Values estimated by a neural network for real and hypothetical materials (not simulated directly)

Within ML-DFT (r2SCAN), Ca3YPd4(314) surface (space group I4/mmm, No. 139) is found to have an E_surf of 0.90 J m⁻².
Within ML-DFT (r2SCAN), the (01-12) surface of ThSc2Ir9 (space group R-3m) is found to have an E_surf of 2.17 J m⁻².
MgPbP2(110) surface (space group I-42d, No. 122) was studied in ML-r²SCAN+rVV10, where its E_surf equals 0.73 J m⁻².
Within ML-DFT (r2SCAN), Ca2PdAu3Al4(112) surface (space group P-4m2, No. 115) is found to have an E_surf of 1.03 J m⁻².